Estimated by a model fitted to DFT

ML-estimated HSE06 predicts that Al on the Hf sublattice immediately neighbouring Mn substituting for Hf in monoclinic HfO2 (remark: shallow levels aren't counted) has a -2/-3 charge-state transition energy above the VBM of 3.11 eV.

estimated HSE06 gives a nearest-neighbor pair of zinc at an aluminum site and phosphorus substituting for nitrogen in wurtzite AlN (remark: shallow levels aren't counted) a +2/+1 thermodynamic level (from VBM) of 0.88 eV.

ML-estimated HSE06 predicts that the Ba_Al-Cu_Al complex in θ-Al2O3 has a binding energy (positive if they attract) (Ba_Al(0) + Cu_Al(-1) → Ba_Al–Cu_Al(-1)) of 0.8 eV.

ML-predicted HSE06 predicts that the Cr_i-Cr_i pair in 4H-SiC has a neutral-state association energy of 1.69 eV.

estimated HSE06 gives the V_O-Be_i pair in low quartz (SiO2) (remark: shallow levels aren't counted) a +1/0 level relative to the VBM of 5.74 eV.

ML-estimated HSE06 predicts that a single Be atom replacing Ge directly beside Ta on the Ge sublattice in α-quartz GeO2 has a binding energy (positive if they attract) (between neutral defects) of 4.02 eV.

ML-predicted HSE06 gives an oxygen interstitial beside a manganese interstitial in CaF2 in Fm-3m a binding energy (attraction positive) for Mn_i(+3) + O_i(+1) → Mn_i–O_i(+4) of -0.06 eV.

estimated HSE06 gives a zirconium atom occupying a gallium site next to a potassium atom at an interstitial site in β-Ga2O3 a reaction energy gain for Zr_Ga(+1) + K_i(+1) → Zr_Ga–K_i(+2) of -0.35 eV.

surrogate HSE06 gives C occupying one O site as a nearest neighbour of an empty O lattice site in rock-salt MgO a binding energy (positive if they attract) (between neutral defects) of 1.41 eV.

estimated HSE06 gives Si on N's site next to interstitial K in cubic BN a pair binding energy at total charge +1 of 0.46 eV.

ML-predicted HSE06 gives substitutional Al on the In sublattice paired with an In interstitial in crystalline InGaZnO4, with Ga and Zn ordered in rows a binding energy with pair and constituents neutral of 0.76 eV.

ML-HSE06 predicts that a nearest-neighbor pair of a N atom at an interstitial site and substitutional Pd on the Si sublattice in Si-I has a binding energy (positive if they attract) (Pd_Si(-1) + N_i(0) → Pd_Si–N_i(-1)) of 1.5 eV.

estimated HSE06 predicts that a nearest-neighbor pair of a Mn_i interstitial and a F atom occupying a N site in wurtzite GaN (remark: shallow levels aren't counted) has a transition level for +2/+1 relative to the VBM of 2.24 eV.

estimated HSE06 predicts that substitutional Si on the N site as a nearest neighbour of one Zn atom in place of a host Si atom in β-Si3N4 has a binding energy (positive if they attract) (Si_N(+1) + Zn_Si(-1) → Si_N–Zn_Si(0)) of 3.02 eV.

ML-predicted HSE06 predicts that the Na_i-O_i complex in monoclinic ZrO2 (remark: shallow levels aren't counted) has a transition level above valence band (+1/-1) of 2.17 eV.

ML-predicted HSE06 predicts that the Al_Ti-Ca_Ti complex in anatase (TiO2) (remark: shallow levels aren't counted) has a transition level above valence band (0/-1) of 0.92 eV.

ML-predicted HSE06 gives Sn substituting for Sr beside Al substituting for Ti in tetragonal SrTiO3 (remark: shallow levels aren't counted) a transition level above valence band (+2/+1) of 0.34 eV.

ML-predicted HSE06 predicts that the F_O substitutional defect next to one Se atom in place of a host O atom in hafnon, HfSiO4 (remark: shallow levels aren't counted) has a transition level above valence band (+2/+1) of 1.23 eV.

ML-r2SCAN predicts that the Cl_Ge–V_Ge complex in charge state -1 in Ge (diamond-cubic) has a kinetic barrier to long-range diffusion of 1.6 eV.

ML-estimated HSE06 gives Li on W's site next to Mo on W's site in 2H-WSe2 in P63/mmc a fixed-charge binding energy (q = -1) of 0.1 eV.

ML-HSE06 gives mobile interstitial Sn in the 0 charge state in rhombohedral YOF a migration barrier of 1.46 eV.

surrogate HSE06 gives W substituting for Y directly beside the Mg-on-Y substitution in bixbyite Y2O3 a binding energy (attraction positive) for Mg_Y(-1) + W_Y(+1) → Mg_Y–W_Y(0) of 0.46 eV.

surrogate HSE06 gives a Be_i interstitial beside lanthanum in place of one tin atom in litharge-type SnO a neutral complex dissociation energy of 1.32 eV.

ML-predicted HSE06 gives diffusing Mn interstitials in charge state +2 in Cu2O in Pn-3m (cuprite) a migration barrier of 0.28 eV.